Q: What does ML-r2SCAN give for the a-HfSiO4/NbBe interface (remark: a learned potential made the glass; this method failed a lab check)?
A: The effective work function of the metal on the dielectric is 4.03 eV.